Properties predicted by machine learning for real and hypothetical materials (not first-principles results).

When ScHf2V2N3 (P63/mmc) is calculated with ML-HSE06 hybrid DFT, the predicted energy band gap is 0.00 eV.
When Ag1 As1 O4 Zn1 (I$\bar{4}$) is calculated with ML-r2SCAN meta-GGA, the hole effective mass m$_p$* is 4.4 m0.
When the (1 0 1) Au3 Bi4 Cs2 surface (I4/m) is calculated with ML-r2SCAN meta-GGA, the work function Φ is 3.07 eV.
When Si0.375Ge0.625/Ge on GaAs(110) is calculated with ML-HSE06+SOC (remark: this method failed a lab check), the ΔE$_c$ (Ge relative to Si$_{0.375}$Ge$_{0.625}$) is 0.07 eV.
We ran ML-r2SCAN with hybrid band edges on the a-Ga$_{0.9}$Tb$_{0.1}$O$_{1.09}$N$_{0.27}$/4H-SiC insulator-semiconductor interface (remark: a learned potential made the glass; this method failed a lab check; 4f levels left out) and found that its ΔE$_c$ (Ga$_{0.9}$Tb$_{0.1}$O$_{1.09}$N$_{0.27}$ relative to 4H-SiC) is -1.00 eV.
When Sc8Co2Bi (C2/m) is calculated with ML-r2SCAN meta-GGA, the incompressibility is 67 GPa.
When non-crystalline Fe$_{0.56}$N$_{0.24}$Al$_{0.2}$ is calculated with ML-r2SCAN meta-GGA (remark: a learned potential made the glass), the energy of formation is -0.14 eV/atom.
We ran ML-r2SCAN+rVV10 on Na2BeTe2 (Ibam) and found that its incompressibility is 28.1 GPa.
We ran ML-HSE06+SOC on the In$_x$Al$_{1-x}$Sb (x = 0.4375)/Al$_{0.375}$Ga$_{0.625}$As$_{0.1875}$Sb$_{0.8125}$ heterojunction, (001) orientation, at the in-plane lattice constant of GaSb (remark: this method failed a lab check) and found that its ΔE$_c$ (Al$_{0.375}$Ga$_{0.625}$As$_{0.1875}$Sb$_{0.8125}$ relative to In$_{0.4375}$Al$_{0.5625}$Sb) is -0.28 eV.
We ran ML-r2SCAN meta-GGA on a-Co$_{0.69}$Y$_{0.23}$B$_{0.08}$ (remark: a learned potential made the glass; the modulus is about 15% above a fully relaxed glass's) and found that its tensile modulus is 91 GPa.
We ran ML-r2SCAN meta-GGA on a dilute Ba solute in Ag (P63/mmc) and found that its solution energy referenced to the solute's elemental chemical potential is 0.87 eV.
When Li on Mg's site in Cu2MgSiTe4 (I-42m) is calculated with ML-r2SCAN+rVV10 with HSE06 band edges (remark: further charges may be stable), the (0/−) charge transition level above the VBM is 0.05 eV.
When K0.5Ag0.5NbO3/PbTiO3 on NdGaO3(001) is calculated with an ML model of a dielectric-dependent hybrid+SOC (remark: this method failed a lab check), the ΔE$_v$ (K$_{0.5}$Ag$_{0.5}$NbO$_3$ relative to PbTiO$_3$) is -0.62 eV.
When non-crystalline S$_{0.52}$Si$_{0.25}$Te$_{0.23}$ is calculated with ML-r2SCAN+rVV10 (remark: a learned potential made the glass), the tensile modulus is 13.0 GPa.
We ran ML-r2SCAN+rVV10 with HSE06 band edges on a Te self-interstitial in Ga1 In1 Te3 (Cc) (remark: further charges may be stable) and found that its (+/0) charge transition level above the VBM is 0.24 eV.
When the (0 2 1) Ge4 Nd1 Sm4 surface (Pnma) is calculated with ML-r2SCAN meta-GGA, the work function Φ is 3.11 eV.